## K2TlMoF6 (space group P21/c)
ML-r2SCAN+U results
hole mass: 11.3 m_e

## Gd3Lu5O12 (space group I-43m)
ML-r2SCAN and HSE06 results
static dielectric constant: 14.8

## V3SiC2 (space group P63/mmc)
ML-r2SCAN results
bulk modulus: 234 GPa

## Cu4Al(110) slab (space group I4/m)
ML-r2SCAN results
work function: 4.42 eV

## AgZnAlF6(10-12) slab (space group P-31c), from the bulk band edges
ML-HSE06 results
ionization energy: 8.22 eV

## amorphous Si35Se57Te8
ML-r2SCAN+rVV10 results
remark: a learned potential made the glass
formation energy: -0.33 eV/atom

## PdFe15P64 (space group I213)
ML-r2SCAN results
bulk modulus: 145 GPa

## Ti4Zn24NO21 (space group P-6m2)
ML-PBEsol results
phonon-limited resistivity at 300 K: 35.4 μΩ cm